At the ML-r2SCAN meta-GGA level, CsPTeO5 (P-1) shows a hole effective mass of 3.6 m0. According to ML-r2SCAN meta-GGA, tetragonal V5Fe4Mn (P4/mmm, #123) has an estimated bandgap of 0.00 eV. At the ML-r2SCAN meta-GGA level, the (10-14) surface of NaAsS2 (R-3m) shows an E_ads(O) from r2SCAN of 1.69 eV. According to ML-HSE06 hybrid DFT, orthorhombic Be2Ga5P5Se2 (Imm2, #44) has an estimated bandgap of 2.19 eV.